Machine-learning estimates, not calculations

trigonal ZrTe₂(0001)/tetragonal Hf₃Te₂(001) stack
functional: ML-predicted r²SCAN+rVV10
work of separation: 0.33 J/m²

bcc Cs(110)/C49 ZrSi₂(001) stack
functional: ML-predicted r²SCAN+rVV10
work of separation: 0.72 J/m²